{"compound": "VCo2Pt", "space_group": "R-3m", "method": "ML-r2SCAN", "interband ε2 at 0.5 eV": 58}
{"compound": "C16H8F4I2N4", "space_group": "P-1, #2", "method": "ML-r²SCAN+rVV10 shifted to the HSE06 gap", "direct absorption coefficient at 589 nm [per μm]": 0.0}
{"compound": "CuAlTa2Ca2Sr2", "space_group": "P4/mmm, #123", "method": "ML-r2SCAN", "DOS at the Fermi level [per eV per atom]": 0.619}
{"compound": "AlGa2Ir2PtHf3", "space_group": "Amm2, #38", "method": "ML-r2SCAN", "visible transmittance T_vis at a film thickness of 10 nm [%]": 20.4}